Surrogate-model predictions

According to estimated r2SCAN+rVV10, the hexagonal ZrNi₃ (101̄0)/tetragonal MgAs₄ (101) interface (remark: this method failed a lab check: work of separation) has a work of separation of 2.22 J/m².

At the estimated r2SCAN+rVV10 level, Ca-terminated orthorhombic perovskite-type CaSnO₃ (010) covered by K (110) (remark: this method failed a lab check: a work of adhesion's change between two substrates) shows a work of separation of 0.5 J/m².

At the estimated r2SCAN+rVV10 level, the orthorhombic CuTe (001)/orthorhombic PtSi (011) interface shows a work of separation of 0.62 J/m².

According to estimated r2SCAN+rVV10, Fm-3m ZrO2(111) on Fm-3m K2Se(111) has a work of separation of 0.31 J/m².